Estimated by a model fitted to DFT

According to surrogate r2SCAN+rVV10, orthorhombic RuAs2(001) with a fluorite ThO2(110) overlayer has a work of separation of 1.4 J/m². According to surrogate r2SCAN+rVV10, hexagonal Zr5Si3(10-10) with an α-Po(100) overlayer has a work of separation of 2.44 J/m².